Estimates, from a fitted model

Columns: ML-estimated highest phonon frequency [cm⁻¹]; ML-estimated heat of formation [eV/atom]
Br₉Cs₃LaNa₃ | 184 -2.1
CaIr₀.₅₄Pt₀.₄₆O₃ | 678 -1.9
Pr(OLi)3 | 643 -2.7
I₃MoN | 829 -0.19
InSiZr₂ | 373 -0.74
Mn2SmGa1.6Si0.4 | 306 -0.48
Cd0.75Mg0.25Se | 280 -0.9
AlFeO₅Sr₂ | 789 -2.9